Surrogate-model predictions

| formula | space group | system | functional | result |
|---|---|---|---|---|
| GaN | P63mc | diffusing O interstitials carrying total charge -2, wurtzite | surrogate HSE06 | migration barrier 1.62 eV |
| α-Al2O3 | R-3c | C substituting for Al next to an extra, interstitial Al atom | ML-predicted HSE06 | binding energy in the neutral charge state 9.74 eV |